Surrogate-model predictions for materials that may not exist (not calculations)

* (11-1)-oriented CoV<sub>2</sub>FrTeO<sub>10</sub> surface (#15), from the bulk band edges: ML-hybrid DFT (HSE06) ionization energy 7.97 eV
* Y-Nb compound YNb<sub>9</sub> (#83), (501) slab: ML-DFT (r2SCAN) surface energy per unit area 1.98 J m⁻²
* SrCaTiO4 (I4mm): ML-DFT (r2SCAN) ε<sub>s</sub> 81
* GaGeS<sub>3</sub> (#162), neutral sulfur vacancy (V<sub>S</sub>), sulfur chemical potential at its upper limit: ML-r2SCAN+rVV10 E<sub>f</sub> 1.43 eV
* Y<sub>6</sub>C<sub>3</sub>N<sub>2</sub> (#12): ML-r2SCAN+rVV10 plasma frequency 0.94 eV
* RuAl on GaN(10-10): ML-r2SCAN with HSE06 band edges (remark: this method failed a lab check) electron Schottky barrier 1.24 eV
* Cr2Rh6Pt (C2/m): ML-DFT (r2SCAN) estimated band-gap energy 0.00 eV
* GaSb/Al0.375Ga0.625Sb on InP(001): ML-HSE06+SOC (remark: this method failed a lab check) CBO (Al<sub>0.375</sub>Ga<sub>0.625</sub>Sb relative to GaSb) 0.01 eV
* SnZn<sub>2</sub>SiN<sub>4</sub> (#121): ML-r2SCAN+rVV10 compression modulus 188 GPa
* Ba<sub>3</sub>Bi<sub>2</sub>Sb<sub>2</sub>Rh<sub>4</sub> (#146): ML-DFT (r2SCAN) plasma frequency 2.01 eV
* AgBiMoO<sub>8</sub>S (#1): ML-DFT (r2SCAN) hole effective mass 4.7 m0
* Ca-Yb-Pt-Rh compound Ca<sub>9</sub>Yb<sub>3</sub>Pt<sub>2</sub>Rh<sub>2</sub> (#38): ML-r2SCAN+rVV10 modulus of elasticity in shear 18.0 GPa